Estimates for ideal, clean interfaces

{"formula": "rock-salt InTe (111)/orthorhombic MgB4 (100)", "xc": "surrogate r2SCAN+rVV10", "remark": "this method failed a lab check: work of separation", "work per unit area to separate the interface into two free surfaces [J m-2]": 0.79}
{"formula": "cubic Co2MnSi (110)/orthorhombic GeSe (001)", "xc": "surrogate r2SCAN+rVV10", "remark": "this method failed a lab check: work of separation", "work per unit area to separate the interface into two free surfaces [J m-2]": 1.67}
{"formula": "Pnnm PtGe2(101) on Pm-3m TbMg(111)", "xc": "surrogate r2SCAN+rVV10", "work per unit area to separate the interface into two free surfaces [J m-2]": 2.79}
{"formula": "tetragonal Ta4N5 (001)/tetragonal Hf2Si (001)", "xc": "surrogate r2SCAN+rVV10", "work per unit area to separate the interface into two free surfaces [J m-2]": 3.97}
{"formula": "FeB-type ZrGe (001)/orthorhombic ZrPtGe (001)", "xc": "surrogate r2SCAN+rVV10", "work per unit area to separate the interface into two free surfaces [J m-2]": 2.94}
{"formula": "Fm-3m Ag(111) on Pm-3m NiAl(111)", "xc": "surrogate r2SCAN+rVV10", "work per unit area to separate the interface into two free surfaces [J m-2]": 2.44}
{"formula": "I4/mcm Cr5B3(112) on R-3m As(0001)", "xc": "surrogate r2SCAN+rVV10", "work per unit area to separate the interface into two free surfaces [J m-2]": 2.66}
{"formula": "monoclinic Ni3Sn4 (100)/α-BiNbO4 (100)", "xc": "surrogate r2SCAN+rVV10", "remark": "this method failed a lab check: work of separation", "work per unit area to separate the interface into two free surfaces [J m-2]": 1.43}
{"formula": "cubic Cu3NbS4 (110)/B1 NaI (110)", "xc": "surrogate r2SCAN+rVV10", "work per unit area to separate the interface into two free surfaces [J m-2]": 0.51}
{"formula": "Cmcm BaPd(010) on P-62m Pt2Ge(10-10)", "xc": "surrogate r2SCAN+rVV10", "work per unit area to separate the interface into two free surfaces [J m-2]": 2.01}
{"formula": "cubic Ca (111)/cubic BeS (110)", "xc": "surrogate r2SCAN+rVV10", "remark": "this method failed a lab check: work of separation", "work per unit area to separate the interface into two free surfaces [J m-2]": 0.74}
{"formula": "C40 TaGe2 (10-10)/antifluorite Rh2P (110)", "xc": "surrogate r2SCAN+rVV10", "work per unit area to separate the interface into two free surfaces [J m-2]": 3.09}
{"formula": "I4/mmm ZrH2(112) on I4/mmm Gd2BiO2(001)", "xc": "surrogate r2SCAN+rVV10", "work per unit area to separate the interface into two free surfaces [J m-2]": 1.65}
{"formula": "hexagonal LaCu2 (0001)/cubic InAs (110)", "xc": "surrogate r2SCAN+rVV10", "remark": "this method failed a lab check: work of separation", "work per unit area to separate the interface into two free surfaces [J m-2]": 1.58}
{"formula": "WC-type ZrTe (10-10)/TiSi2 (010) [Cmcm]", "xc": "surrogate r2SCAN+rVV10", "work per unit area to separate the interface into two free surfaces [J m-2]": 1.4}
{"formula": "C2/m Nb6C5(11-1) on P63/mmc Re(0001)", "xc": "surrogate r2SCAN+rVV10", "work per unit area to separate the interface into two free surfaces [J m-2]": 4.06}